Estimated by a model fitted to DFT

{"formula": "monoclinic HfO2", "sg": "P21/c", "case": "As on O's site next to Sr on Hf's site", "xc": "estimated HSE06", "binding energy (positive if they attract) (As_O(+5) + Sr_Hf(-2) → As_O–Sr_Hf(+3)) [eV]": 3.34}
{"formula": "cubic GaP", "case": "nearest-neighbor Y_Ga–Ag_Ga pair", "xc": "surrogate HSE06", "remark": "shallow levels aren't counted", "transition level above valence band (0/-1) [eV]": 0.34}